# Approximate values from a learned model for possibly hypothetical materials

At the ML-HSE06 with spin–orbit coupling level, a Si₀.₆₈₇₅Ge₀.₂₈₁₂₅Sn₀.₀₃₁₂₅/Al₀.₆₈₇₅Ga₀.₃₁₂₅As₀.₆₂₅Sb₀.₃₇₅ heterostructure on GaAs(001) (remark: this method failed a lab check) shows a CBO (Al₀.₆₈₇₅Ga₀.₃₁₂₅As₀.₆₂₅Sb₀.₃₇₅ relative to Si₀.₆₈₇₅Ge₀.₂₈₁₂₅Sn₀.₀₃₁₂₅) of 0.42 eV. According to ML-r2SCAN+rVV10, a-IGTO (In:Sn:Ga = 46:42:12) (remark: a learned potential made the glass) has a volumetric mass density of 6.61 g/cm^3. According to ML-r2SCAN+U, Cs2AcPu3O12 (C2/m) has a formation energy from the elements of -2.69 eV atom⁻¹. At the ML-DFT-r2SCAN level, triclinic Bi₁₁Ga₁₂SbO₃₆ (P1, #1) shows a bulk modulus of 78 GPa. According to ML-r2SCAN+rVV10, the (100) surface of N2TeP2O2 (C2/c) has a valence band maximum below the vacuum level of 5.78 eV. According to ML-r2SCAN+D4, monoclinic AsPSe₃ (010) (P2₁/c, #14) has a valence band maximum below the vacuum level of 5.63 eV. According to ML-r2SCAN+rVV10, amorphous germanium-sulfur (14 at.% Ge and 86 at.% S) (remark: a learned potential made the glass) has a volumetric mass density of 2.30 g/cm^3. According to ML-r2SCAN+rVV10, monolayer phosphorene on Sn(100) has an unrelaxed work of separation W_sep of 0.46 J/m2.